Rough figures, taken from calculations and perturbed at random

## monoclinic HfO2, La_Hf-Sr_Hf pair
approximate HSE06 results
remark: the host may rearrange around La_Hf–Sr_Hf(0); the host may rearrange around Sr_Hf(0)
binding energy (positive if they attract) (between neutral defects): 0.82 eV